ML-r2SCAN+U predicts that YNi3AsSe2O11 (space group P-1, no. 2) has a shear modulus of 45.4 GPa.